formula	functional	interface dipole Δ [eV]
Cu2GeSe3(010) [Cc] covered by Ti3B4(001) [Immm]	ML-r2SCAN+rVV10	-0.94
BN(0001) [P63/mmc] covered by LiF(100) [Fm-3m]	ML-r2SCAN+rVV10	-0.10
La2Zr2O7(110) [Fd-3m] covered by Fe(110) [Im-3m]	ML-r2SCAN+rVV10	2.07
TeO2(101) [P41212] covered by V2AlC(0001) [P63/mmc]	ML-r2SCAN+rVV10	0.26
R-3m KNdTe2(0001) on R-3m KErTe2(0001), fit 3	ML-r2SCAN+rVV10	0.39
CuGaS2(103) [I-42d] covered by Ba2OTe(001) [P4/nmm], fit 2	ML-r2SCAN+rVV10	-1.64
ZnSnAs2(110) [I-42d] covered by YMg(110) [Pm-3m]	ML-r2SCAN+rVV10	-0.73
SrHfO3(010) [Pnma] covered by FeAl3Si2(110) [Pbcn]	ML-r2SCAN+rVV10	1.91
Ba2ZnSb2(010) [Ibam] covered by KCl(110) [Fm-3m]	ML-r2SCAN+rVV10	-0.81
BaO(100) [Fm-3m] covered by BaTiO3(100) [P4mm]	ML-r2SCAN+rVV10	3.12
Cmcm CaTi2O4(001) on Fm-3m CaF2(110)	ML-r2SCAN+rVV10	1.56
AgInTe2(110) [I-42d] covered by Zn3Mo2O9(001) [P21/m]	ML-r2SCAN+rVV10	0.12
RbLuS2(0001) [R-3m] covered by Nb(110) [Im-3m], fit 3	ML-r2SCAN+rVV10	2.85
MgB7(010) [Imma] covered by TiC(100) [Fm-3m]	ML-r2SCAN+rVV10	1.07
Zr2N2S(0001) [P63/mmc] covered by W5Si3(110) [I4/mcm]	ML-r2SCAN+rVV10	0.46
MgPSe3(0001) [R-3] covered by ZnP2(001) [P43212]	ML-r2SCAN+rVV10	0.29